Values estimated by a neural network for materials that may not exist (not calculations).

* monoclinic CaCeGe₂O₇ [C2]: ML-r2SCAN + SOC r2SCAN gap with SOC 2.31 eV
* cubic Cs₂OI₆ [Fm3̄m]: ML-r2SCAN + SOC r2SCAN gap with SOC 0.85 eV